Within ML-r²SCAN, Pb2InTaO6 [C2/m] is found to have a mean lattice thermal conductivity with one isotope of each element at 300 K by the Boltzmann equation in r2SCAN of 1.5 W/(m K).
Within ML-HSE06, on the structure from r2SCAN, Sr3GaN3 [P6_3/m] is found to have an electronic permittivity in HSE06 of 5.4.
an AlTa electrode on Al2O3, with 4.5 O/nm² at the interface was studied in ML-r²SCAN (remark: a learned potential made the glass; this method failed a lab check), where its effective work function equals 3.9 eV.
Within ML-r²SCAN, Mn10NiMo8Au [P-3m1] is found to have a plasma frequency of 2.2 eV.
Within ML-r2SCAN+rVV10 with HSE06 band edges, the hexagonal NiSb(10-11)/α-Li3N(10-10) contact (remark: this method failed a lab check) is found to have an electron barrier of 0.6 eV.
a Pb(001)/Ti-terminated Ti2SnC(0001) stack was studied in ML-r2SCAN+rVV10 (remark: this method failed a lab check), where its work of separation equals 2.7 J/m².
Within ML-HSE, a (110) slab of Y3BO6 [Cmc2_1] (from the bulk band edges) is found to have an ionization potential of 6.1 eV.
The (010) surface of SrTi2Ge2O9 [Pmn21] was studied in ML-r2SCAN+rVV10, where its ionization potential equals 6.9 eV.
the cubic KTaO3(100)/tetragonal Ba2SnO4(001) interface, fit 2 was studied in ML-r2SCAN+rVV10 with HSE06 band edges, where its valence offset (film less substrate) equals -1.2 eV.
BaLaMgSbO6 [Pc] was studied in ML-r²SCAN, where its hole mass equals 4 m_e.
Within ML-r²SCAN, a (001) slab of Ni8GeSi7 [P-1] is found to have an adsorption energy of COOH by r2SCAN of -1.3 eV.
Within ML-r2SCAN+rVV10, trigonal PtSe2(0001) covered by cubic MgAl2O4(110) (remark: this method failed a lab check) is found to have a work of separation of 0.4 J/m².
Within ML-GGA-PBEsol, Co3Ge2 [P-6m2] is found to have an energy of formation of -0.2 eV per atom.
A (021) slab of MoAl2B [Cmcm] was studied in ML-GGA-PBEsol, where its surface energy equals 1.9 J/m².
Within ML-r²SCAN, Mg3Pd4In4 [Immm] is found to have a plasma frequency of 5.4 eV.
V in an hcp Co matrix (T = 650 K) was studied in ML-r²SCAN, where its free energy of segregation to grain boundaries equals -0.2 eV.
Within ML-r2SCAN+rVV10, In2WO5(O2) [Pbca] is found to have an energy of formation of -1.8 eV per atom.
a NbNi3/α-Ga2O3(0001) Schottky junction was studied in ML-r²SCAN, where its interface energy equals 0.8 J/m².
Within ML-r²SCAN, Sr2Zr3O8 [C2/m] is found to have an electronic permittivity of 3.7.
RuTiAs2O6N2 [P-1] was studied in ML-r²SCAN, where its static permittivity equals 14.
the hexagonal Dy(0001)/tetragonal CdSnP2(110) contact was studied in ML-r2SCAN+rVV10 with HSE06 band edges (remark: this method failed a lab check; 4f levels left out), where its electron barrier equals 0.2 eV.
Within ML-r²SCAN, a (130) slab of W2TaB6 [Cmcm] is found to have a work function of 4.6 eV.
amorphous SiO2/HfO2 with a mixed-oxide dipole layer (50% Ba, 50% La, 10.9×10¹⁴ cations/cm²) was studied in ML-r²SCAN (remark: a learned potential made the glass; this method failed a lab check; the HfO2 is largely crystalline), where its threshold shift equals -1.06 V.
Within ML-r²SCAN, crystalline Pd on amorphous HfO2 (remark: a learned potential made the glass) is found to have a unrelaxed work of separation of 1.1 J/m².
FrBaSb [Pnma] (at 300 K) was studied in ML-r2SCAN+rVV10, where its isotopically pure lattice thermal conductivity equals 0.6 W/(m K).
OsNbO4 [P2_1/c] was studied in ML-r²SCAN, where its resistivity at 300 K equals 59 μΩ cm.
Within ML-r2SCAN+rVV10 with HSE06 band edges, the tetragonal Fe2B(101)/cubic BP(110) contact (remark: this method failed a lab check) is found to have an electron barrier of 1.2 eV.
Within ML-r²SCAN, Pt5NiP [P4/mmm] is found to have a resistivity at 300 K of 24 μΩ cm.
Within ML-r²SCAN, Zr2Co4Ni2SnPb [R-3m] is found to have a predicted band gap of 0.0 eV.
Within ML-r2SCAN with hybrid band edges, a film of Ta0.8Hf0.2O2.4 on WS2 monolayer (remark: a learned potential made the glass; this method failed a lab check) is found to have an electron barrier of 0.8 eV.
rhombohedral CaCO3(10-14) covered by C49 ZrSi2(010) was studied in ML-r2SCAN+rVV10 (remark: this method failed a lab check), where its work of separation equals 1.0 J/m².
Within ML-r2SCAN+rVV10, Sc2PaHgPO4F8 [P42/mmc] is found to have a mean electron mass of 8 electron masses.